Estimated by a model fitted to DFT

{"formula": "In(101) (I4/mmm)/Re(0001) (P6₃/mmc) interface", "xc": "ML-predicted r2SCAN+rVV10", "ideal work of separation [J/m²]": 2.88}
{"formula": "W(110) (Pm3̄n)/Ni₂Si(100) (Pnma) interface", "xc": "ML-predicted r2SCAN+rVV10", "ideal work of separation [J/m²]": 4.96}
{"formula": "CaO₂(001) (I4/mmm)/Ca₂Ta₂O₇(100) (Fd3̄m) interface", "xc": "ML-predicted r2SCAN+rVV10", "ideal work of separation [J/m²]": 0.94}
{"formula": "Fe₃Al(111) (Fm3̄m)/CaAg(001) (Cmcm) interface", "xc": "ML-predicted r2SCAN+rVV10", "ideal work of separation [J/m²]": 2.27}
{"formula": "BaMoO₃(111) (Pm3̄m)/ScAlN₂(100) (Pmc2₁) [wurtzite (11-20)] interface", "xc": "ML-predicted r2SCAN+rVV10", "remark": "this method failed a lab check: work of separation", "ideal work of separation [J/m²]": 2.21}
{"formula": "Pd(110) (Fm3̄m)/Mg₂Si(110) (Fm3̄m) interface", "xc": "ML-predicted r2SCAN+rVV10", "remark": "this method failed a lab check: work of separation", "ideal work of separation [J/m²]": 3.68}
{"formula": "ScPt(111) (Pm3̄m)/Sr₂NI(0001) (R3̄m) interface", "xc": "ML-predicted r2SCAN+rVV10", "remark": "this method failed a lab check: work of separation", "ideal work of separation [J/m²]": 0.54}
{"formula": "Im-3m Mo(110) on I-42d ZnGeAs2(110)", "xc": "ML-predicted r2SCAN+rVV10", "remark": "this method failed a lab check: work of separation", "ideal work of separation [J/m²]": 2.88}
{"formula": "InBi(001) (P4/nmm)/DyNiSb(110) (F4̄3m) interface", "xc": "ML-predicted r2SCAN+rVV10", "remark": "this method failed a lab check: work of separation", "ideal work of separation [J/m²]": 1.05}
{"formula": "Li₃Sb(110) (Fm3̄m)/Na₂PtO₂(001) (Immm) interface", "xc": "ML-predicted r2SCAN+rVV10", "ideal work of separation [J/m²]": 1.14}
{"formula": "Cr₂O₃(0001) (R3̄c)/TeO₃(0001) (R3̄c) interface", "xc": "ML-predicted r2SCAN+rVV10", "ideal work of separation [J/m²]": 1.49}
{"formula": "ZrTe₅(010) (Cmcm)/VB₂(101̄1) (P6/mmm) interface", "xc": "ML-predicted r2SCAN+rVV10", "ideal work of separation [J/m²]": 0.7}
{"formula": "P4/mmm Ba2Nb5O9(001) on R-3m B13C2(01-15)", "xc": "ML-predicted r2SCAN+rVV10", "ideal work of separation [J/m²]": 1.62}
{"formula": "TiAl₃(001) (I4/mmm)/LaRh(001) (Cmcm) interface", "xc": "ML-predicted r2SCAN+rVV10", "ideal work of separation [J/m²]": 3.1}
{"formula": "Rh₂P(110) (Fm3̄m)/ThOS(001) (P4/nmm) interface", "xc": "ML-predicted r2SCAN+rVV10", "remark": "this method failed a lab check: work of separation", "ideal work of separation [J/m²]": 1.21}
{"formula": "P63/mmc Mo2GaC(0001) on Pm-3m ErMg(111)", "xc": "ML-predicted r2SCAN+rVV10", "ideal work of separation [J/m²]": 3.74}
{"formula": "WSi₂(001) (I4/mmm)/SrZrO₃(100) (Pm3̄m) interface", "xc": "ML-predicted r2SCAN+rVV10", "remark": "this method failed a lab check: work of separation", "ideal work of separation [J/m²]": 1.62}
{"formula": "ScAl₃(100) (Pm3̄m)/CaO(100) (Fm3̄m) interface", "xc": "ML-predicted r2SCAN+rVV10", "remark": "this method failed a lab check: work of separation", "ideal work of separation [J/m²]": 0.79}
{"formula": "In(101) (I4/mmm)/TiTc(110) (Pm3̄m) interface", "xc": "ML-predicted r2SCAN+rVV10", "ideal work of separation [J/m²]": 2.86}
{"formula": "Sb(0001) deposited on Ni₂B(101)", "xc": "ML-predicted r2SCAN+rVV10", "remark": "this method has passed no lab check, and failed one on pairs that react", "ideal work of separation [J/m²]": 1.93}
{"formula": "Im-3m Na(100) on Fm-3m ScAs(100)", "xc": "ML-predicted r2SCAN+rVV10", "ideal work of separation [J/m²]": 0.67}
{"formula": "P63/mmc Zn(10-10) on I4/mmm HfH2(112)", "xc": "ML-predicted r2SCAN+rVV10", "ideal work of separation [J/m²]": 2.12}
{"formula": "W(110) (Pm3̄n)/PdCoO₂(011̄2) (R3̄m) interface", "xc": "ML-predicted r2SCAN+rVV10", "ideal work of separation [J/m²]": 3.57}
{"formula": "Pt₅Se₄(001) (P2₁/c)/GaN(100) (F4̄3m) interface", "xc": "ML-predicted r2SCAN+rVV10", "remark": "this method failed a lab check: work of separation", "ideal work of separation [J/m²]": 1.96}